ML-r²SCAN predicts that Lu2O2(SO4) (C2/c) has a predicted energy band gap of 6.0 eV.
ML-HSE06 + spin-orbit coupling gives Ge/Al$_{0.0625}$Ga$_{0.9375}$As$_{0.5}$P$_{0.5}$ on a (110) Ge substrate (remark: this method failed a lab check) a CBM of Al$_{0.0625}$Ga$_{0.9375}$As$_{0.5}$P$_{0.5}$ relative to Ge of 0.2 eV.
an ML model of a dielectric-dependent hybrid + spin-orbit coupling gives BiLuO$_3$/K$_{0.5}$Na$_{0.5}$TaO$_3$ on a (001) BaSn$_{0.75}$Ge$_{0.25}$O$_3$ substrate (remark: this method failed a lab check) a CBM of K$_{0.5}$Na$_{0.5}$TaO$_3$ relative to BiLuO$_3$ of -0.8 eV.
ML-r2SCAN on a learned potential's paths predicts that Mg migration by the vacancy mechanism in MgSi5P (P4/mmm) (path: the easiest) has a migration energy barrier of 0.8 eV.